Estimates for ideal, clean interfaces

{"compound": "Fm-3m GeTe(111) on P4/nmm LaOF(101)", "method": "ML-predicted r²SCAN+rVV10", "work of separation W_sep [J/m2]": 0.5}
{"compound": "film of C2/m CuAl(11-2) on Fm-3m Ni(111)", "method": "ML-predicted r²SCAN+rVV10", "work of separation W_sep [J/m2]": 3.8}
{"compound": "film of I4/mmm TiAl3(001) on I4/mmm Ca2ZnN2(001)", "method": "ML-predicted r²SCAN+rVV10", "remark": "this method failed a lab check: work of separation", "work of separation W_sep [J/m2]": 1.7}
{"compound": "film of Pmn21 WTe2(001) on Fm-3m PbSe(100)", "method": "ML-predicted r²SCAN+rVV10", "remark": "this method failed a lab check: work of separation", "work of separation W_sep [J/m2]": 0.3}
{"compound": "film of Cmcm YSi(111) on Pnnm FeP2(101)", "method": "ML-predicted r²SCAN+rVV10", "remark": "this method failed a lab check: work of separation", "work of separation W_sep [J/m2]": 2.5}
{"compound": "film of Fm-3m CoSi2(110) on C2/c Pd5B2(100)", "method": "ML-predicted r²SCAN+rVV10", "work of separation W_sep [J/m2]": 3.3}
{"compound": "Cmcm YSi(010) on Pnma YF3(010)", "method": "ML-predicted r²SCAN+rVV10", "remark": "this method failed a lab check: work of separation", "work of separation W_sep [J/m2]": 0.7}
{"compound": "film of P4/mbm Nb3Si2(100) on Pm-3n W(110)", "method": "ML-predicted r²SCAN+rVV10", "work of separation W_sep [J/m2]": 4.5}